{"formula": "zirconium palladium nitride (Zr3Pd4N4)", "sg": "No. 71", "xc": "ML-r2SCAN", "ρ × λ (best axis) [×10⁻¹⁶ Ω m²]": 16.7}
{"formula": "Zn-Li compound ZnLi4", "sg": "No. 62", "xc": "ML-r2SCAN", "ρ × λ (best axis) [×10⁻¹⁶ Ω m²]": 10.5}
{"formula": "MgYCu2Si2", "sg": "P-3m1", "xc": "ML-r2SCAN", "ρ × λ (best axis) [×10⁻¹⁶ Ω m²]": 13.5}
{"formula": "MnPt5Cu2", "sg": "I4/mmm", "xc": "ML-r2SCAN", "ρ × λ (best axis) [×10⁻¹⁶ Ω m²]": 10.9}
{"formula": "gallium tin germanide (Ga2SnGe5)", "sg": "No. 111", "xc": "ML-r2SCAN", "ρ × λ (best axis) [×10⁻¹⁶ Ω m²]": 178}
{"formula": "La-Ag-Sn compound LaAg3Sn2", "sg": "No. 12", "xc": "ML-r2SCAN", "ρ × λ (best axis) [×10⁻¹⁶ Ω m²]": 21.0}
{"formula": "V-Hf compound VHf15", "sg": "No. 65", "xc": "ML-r2SCAN", "ρ × λ (best axis) [×10⁻¹⁶ Ω m²]": 14.4}
{"formula": "Mn-Sc-Al compound MnScAl", "sg": "No. 194", "xc": "ML-r2SCAN", "ρ × λ (best axis) [×10⁻¹⁶ Ω m²]": 14.3}